Estimated by a model fitted to DFT

According to surrogate r2SCAN+rVV10, CuAu3(100) [Pm-3m] deposited on ZnP2(001) [P4_32_12] (remark: this method failed a lab check: work of separation) has a work of separation of 1.57 J/m².
At the surrogate r2SCAN+rVV10 level, Co(10-11) [P6_3/mmc] deposited on Ca3PN(100) [Pm-3m] (remark: this method failed a lab check: work of separation) shows a work of separation of 1.86 J/m².
At the surrogate r2SCAN+rVV10 level, Ge(110) [Fd-3m] deposited on Mg2Si(111) [Fm-3m] shows a work of separation of 1.06 J/m².
At the surrogate r2SCAN+rVV10 level, Fm-3m NbN(100) on P42/mcm AgTaF6(001) (remark: this method failed a lab check: work of separation) shows a work of separation of 0.84 J/m².
According to surrogate r2SCAN+rVV10, BaCO3(001) [Pnma] deposited on RbNdO2(0001) [R-3m] has a work of separation of 0.69 J/m².
According to surrogate r2SCAN+rVV10, Pd(110) [Fm-3m] deposited on ZrNi3(10-10) [P6_3/mmc] has a work of separation of 4.34 J/m².
According to surrogate r2SCAN+rVV10, Cs2TeBr6(111) [Fm-3m] deposited on BaF2(111) [Fm-3m] has a work of separation of 0.28 J/m².
At the surrogate r2SCAN+rVV10 level, Pnnm FeAs2(001) on I41/a CaZnF4(101) shows a work of separation of 0.91 J/m².
According to surrogate r2SCAN+rVV10, VTc(100) [Pm-3m] deposited on CuSbS2(001) [Pnma] (remark: this method failed a lab check: work of separation) has a work of separation of 3.57 J/m².
At the surrogate r2SCAN+rVV10 level, W2C(010) [Pbcn] deposited on Tl2O(0001) [R-3m] (remark: this method failed a lab check: work of separation) shows a work of separation of 1.58 J/m².
At the surrogate r2SCAN+rVV10 level, ZrRh3(100) [Pm-3m] deposited on Yb(100) [Fm-3m] shows a work of separation of 3.3 J/m².
At the surrogate r2SCAN+rVV10 level, Be(10-10) [P6_3/mmc] deposited on TaRu(101) [P4/mmm] shows a work of separation of 4.81 J/m².
At the surrogate r2SCAN+rVV10 level, Zr3O(10-11) [R-3c] deposited on ScAlN2(010) [Pmc2_1] [wurtzite (10-10)] (remark: this method failed a lab check: work of separation) shows a work of separation of 2.18 J/m².
According to surrogate r2SCAN+rVV10, I4/mcm KInTe2(211) on P63/mmc BaNiO3(10-10) has a work of separation of 0.48 J/m².
According to surrogate r2SCAN+rVV10, NbB2(10-11) [P6/mmm] deposited on Ni(100) [Fm-3m] has a work of separation of 4.01 J/m².
According to surrogate r2SCAN+rVV10, YCu5(10-10) [P6/mmm] deposited on ScSb(100) [Fm-3m] has a work of separation of 1.7 J/m².
According to surrogate r2SCAN+rVV10, BaTiO3(100) [P4mm] deposited on K2SiF6(111) [Fm-3m] has a work of separation of 0.44 J/m².
At the surrogate r2SCAN+rVV10 level, the Tl(0001)/MgF2(100) (rutile type) interface (remark: this method failed a lab check: a work of adhesion's change between two substrates) shows a work of separation of 0.29 J/m².
At the surrogate r2SCAN+rVV10 level, RuAl(100) [Pm-3m] deposited on Ca2AsI(0001) [R-3m] (remark: this method failed a lab check: work of separation) shows a work of separation of 1.01 J/m².
At the surrogate r2SCAN+rVV10 level, BaZnO2(01-12) [P3_121] deposited on ZnSnAs2(100) [I-42d] shows a work of separation of 1.33 J/m².
According to surrogate r2SCAN+rVV10, InSe(0001) [R3m] deposited on In2Ge2O7(010) [C2/m] has a work of separation of 0.43 J/m².
According to surrogate r2SCAN+rVV10, Pm-3m VIr3(100) on F-43m BN(110) (remark: this method failed a lab check: work of separation) has a work of separation of 3.17 J/m².
At the surrogate r2SCAN+rVV10 level, NbAu2(11-20) [P6/mmm] deposited on Co2MnAl(100) [Fm-3m] shows a work of separation of 4.04 J/m².
At the surrogate r2SCAN+rVV10 level, Ti3AlC(111) [Pm-3m] deposited on Ga2O3(0001) [R-3c] (remark: this method failed a lab check: work of separation) shows a work of separation of 2.64 J/m².
According to surrogate r2SCAN+rVV10, R-3c Al2O3(0001) on P4/nmm LaOF(100) has a work of separation of 2.23 J/m².
At the surrogate r2SCAN+rVV10 level, CeO2(111) [Fm-3m] deposited on Ga2O3(0001) [R-3c] shows a work of separation of 0.87 J/m².
According to surrogate r2SCAN+rVV10, CuAu(001) [P4/mmm] deposited on TaSi2(0001) [P6_422] has a work of separation of 3.78 J/m².
At the surrogate r2SCAN+rVV10 level, CoAl(110) [Pm-3m] deposited on Co2MnGa(111) [Fm-3m] shows a work of separation of 4.33 J/m².
At the surrogate r2SCAN+rVV10 level, TaNi2(110) [I4/mmm] deposited on RuO2(100) [P4_2/mnm] shows a work of separation of 3.96 J/m².
At the surrogate r2SCAN+rVV10 level, Pm-3m ScAl3(100) on Fm-3m TbAs(100) shows a work of separation of 1.79 J/m².
According to surrogate r2SCAN+rVV10, MgTe2(110) [Pa-3] deposited on BeSe(110) [F-43m] has a work of separation of 0.4 J/m².
According to surrogate r2SCAN+rVV10, the Sc(0001)/MoC(10−10) (tungsten carbide type) interface (remark: this method has passed no lab check, and failed one on pairs that react) has a work of separation of 5.33 J/m².